Values estimated by a neural network.

ML-r2SCAN+rVV10 run on monolayer BiOI on VTe2 finished: unrelaxed work of separation = 0.23 J/m²